These calculated values have been blurred a little, so none is exact

Crystal & System & Theory & Remark & Result \\
\hline
monoclinic HfO2 & complex of a Zr atom occupying a Hf lattice site and a Sc atom occupying a Hf lattice site & approximate HSE06 & - & binding energy Eb for (Sc_Hf–Zr_Hf) (q = -1) from Sc_Hf (q = -1) + Zr_Hf (q = 0) (positive = bound) -0.25 eV \\
AlN & complex of a Ti atom occupying an Al lattice site and a C atom occupying a N lattice site & approximate HSE06 & - & binding energy Eb for (C_N–Ti_Al) (q = 0) from C_N (q = -1) + Ti_Al (q = +1) (positive = bound) 1.16 eV \\
theta-Al2O3 & complex of an Al monovacancy and a Si atom occupying an Al lattice site & approximate HSE06 & v_Al(-3) may not be converged & binding energy Eb for (Si_Al–V_Al) (q = -2) from Si_Al (q = +1) + V_Al (q = -3) (positive = bound) 1.45 eV \\